Approximate values: calculated results with some random noise added.

Approximate r²SCAN+rVV10 with HSE06 band edges puts the conduction band offset of BaZrN2 with respect to Ca3SnO for a BaZrN2 (001) (P4/nmm)/Ca3SnO (100) (Pm-3m) heterostructure at about -0.84 eV.
For a Te (10-10) (P3_121)/ZnTe (110) (F-43m) heterostructure, approximate r²SCAN+rVV10 with HSE06 band edges gives the conduction band offset of Te with respect to ZnTe as about -2.12 eV.
At the approximate r²SCAN+rVV10 with HSE06 band edges level, the conduction band offset of GeTe with respect to Cs2SnCl6 for Fm-3m GeTe(111) on Fm-3m Cs2SnCl6(111) is about 0.06 eV.
The value we adopt for the approximate r²SCAN+rVV10 with HSE06 band edges conduction band offset of MgAl2O4 with respect to CoAsS of a MgAl2O4 (100) (Fd-3m)/CoAsS (010) (Pca2_1) heterostructure is about 2.46 eV.
Using approximate r²SCAN+rVV10 with HSE06 band edges, we find that the conduction band offset of BN with respect to Ga2O3 for a BN (0001) (P6_3/mmc)/Ga2O3 (100) (C2/m) heterostructure is 2.68 eV.
For a system consisting of a Te2O5 (100) (P2_1)/BaMg2As2 (0001) (P-3m1) heterostructure, the approximate r²SCAN+rVV10 with HSE06 band edges conduction band offset of Te2O5 with respect to BaMg2As2 is -1.0 eV.
When a Bi2Se3 (0001) (R-3m)/Cu2CdGeTe4 (110) (I-42m) heterostructure is treated with approximate r²SCAN+rVV10 with HSE06 band edges, the conduction band offset of Bi2Se3 with respect to Cu2CdGeTe4 is -0.95 eV.
The approximate r²SCAN+rVV10 with HSE06 band edges functional places the conduction band offset of BiOF with respect to Lu2O3 for a BiOF (001) (P4/nmm)/Lu2O3 (100) (Ia-3) heterostructure at about -1.7 eV.
What does approximate r²SCAN+rVV10 with HSE06 band edges give for the conduction band offset of BaSnF6 with respect to ZnAs of a BaSnF6 (10-10) (R-3)/ZnAs (100) (Pbca) heterostructure? -0.56 eV.
Approximate r²SCAN+rVV10 with HSE06 band edges predicts the conduction band offset of TlBiS2 with respect to Pb2ZrTiO6 for a TlBiS2 (01-12) (R-3m)/Pb2ZrTiO6 (110) (I4mm) [perovskite (100)] heterostructure to be about -1.59 eV.
Property: conduction band offset of V2Se9 with respect to BeTe; system: C2/c V2Se9(110) on F-43m BeTe(110); approximate r²SCAN+rVV10 with HSE06 band edges value: -1.5 eV.
Within approximate r²SCAN+rVV10 with HSE06 band edges, the conduction band offset of Ba3Nb2O8 with respect to Al4C3 for a Ba3Nb2O8 (0001) (R-3m)/Al4C3 (0001) (R-3m) heterostructure comes to about 0.30 eV.
